Estimated by a model fitted to DFT

* cubic Y2O3 in Ia-3, extra, interstitial Ni atom beside a Zr atom occupying an Y site: ML-predicted HSE06 (remark: shallow levels aren't counted) transition level below conduction band (-1/-2) 0.03 eV
* silicon, interstitial Ni paired with an extra H atom between lattice sites at nearest-neighbour distance: surrogate HSE06 (remark: shallow levels aren't counted) transition level below conduction band (+1/-1) 0.51 eV
* 4H-SiC, substitutional Br on the Si site next to the Sc_Si substitutional defect: ML-estimated HSE06 (remark: shallow levels aren't counted) E_C − ε(+1/0) 1.71 eV
* rutile TiO2, C in place of one Ti atom paired with a Cl_i interstitial: ML-HSE06 (remark: shallow levels aren't counted) +3/+1 level below the conduction band minimum 2.9 eV
* Cu2O in Pn-3m, Ca on Cu's site next to Ti on Cu's site: estimated HSE06 (remark: shallow levels aren't counted) ε(+1/0) measured down from the conduction band edge 0.7 eV
* β-Ga2O3, complex of S substituting for O and one La atom in place of a host Ga atom at nearest-neighbour separation: ML-predicted HSE06 (remark: shallow levels aren't counted) ε(+2/0) measured down from the conduction band edge 2.38 eV
* α-quartz SiO2, Ga_Si-Li_Si pair: surrogate HSE06 (remark: shallow levels aren't counted) E_C − ε(+1/0) 6.54 eV
* zinc-blende ZnS in F-43m, fluorine interstitial paired with interstitial oxygen: ML-estimated HSE06 (remark: shallow levels aren't counted) ε(-1/-3) measured down from the conduction band edge 0.89 eV
* o-HfO2 in Pca21, Sc on Hf's site next to Ta on Hf's site: ML-HSE06 (remark: shallow levels aren't counted) transition level below conduction band (-1/-2) 0.73 eV
* 2H-WSe2, Si substituting for W next to Si replacing a W atom: ML-HSE06 (remark: shallow levels aren't counted) distance of the 0/-1 level below the conduction band 1.15 eV
* zinc-blende AlAs, nearest-neighbour pair of interstitial F and Lu occupying one Al site: estimated HSE06 (remark: shallow levels aren't counted) ε(+1/-1) measured down from the conduction band edge 1.55 eV
* bulk 2H-WS2, Ba_W-V_W complex: ML-HSE06 (remark: shallow levels aren't counted) transition level below conduction band (-1/-2) 0.58 eV
* hafnon, HfSiO4, substitutional Ni on the Hf site paired with the P_Hf substitutional defect at nearest-neighbour distance: ML-estimated HSE06 (remark: shallow levels aren't counted) transition level below conduction band (-1/-3) 2.24 eV
* alpha-GaN, 1NN complex of Na at a site normally held by Ga with La substituting for Ga: estimated HSE06 (remark: shallow levels aren't counted) energy of the +1/0 transition below the conduction band bottom 2.7 eV
* β-Si3N4 in P63/m, C atom occupying a Si site next to Re substituting for Si: surrogate HSE06 (remark: shallow levels aren't counted) transition level below conduction band (+1/0) 3.09 eV
* monoclinic ZrO2, Fe on Zr's site next to Ge on Zr's site: estimated HSE06 (remark: shallow levels aren't counted) +2/+1 level below the conduction band minimum 4.79 eV
* θ-Al2O3, K_i defect next to one La atom in place of a host Al atom: surrogate HSE06 (remark: shallow levels aren't counted) transition level below conduction band (+2/+1) 6.31 eV
* InGaZnO4 in P2/m, P on Ga's site next to Si on Zn's site, an ordered alloy: estimated HSE06 (remark: shallow levels aren't counted) +4/+2 transition level relative to the CBM (downward) 0.7 eV
* h-BN in P63/mmc, F at a N site paired with an In atom occupying a B site: ML-predicted HSE06 (remark: shallow levels aren't counted) transition level below conduction band (0/-1) 0.91 eV
* HfZrO4 in Pc, Al_Hf-Sr_Zr complex, an ordered alloy: ML-HSE06 (remark: shallow levels aren't counted) transition level below conduction band (+1/0) 4.86 eV
* diamond-cubic Ge, one Zn atom in place of a host Ge atom next to Sr occupying one Ge site: ML-HSE06 (remark: shallow levels aren't counted) energy of the +1/0 transition below the conduction band bottom 0.73 eV
* hexagonal La2O3 in P-3m1, W at a site normally held by La and a single C atom replacing La on neighbouring sites: ML-predicted HSE06 (remark: shallow levels aren't counted) E_C − ε(-2/-3) 1.19 eV
* zircon, ZrSiO4, nearest-neighbour configuration of substitutional As on the O site and the As-on-O substitution: surrogate HSE06 (remark: shallow levels aren't counted) charge transition level (+4/+2) below the conduction band minimum 4.88 eV
* wurtzite AlN, nearest-neighbor pair of a Se_N substitution and Mn substituting for Al: ML-predicted HSE06 (remark: shallow levels aren't counted) CBM-referenced depth of ε(+3/+2) 5.52 eV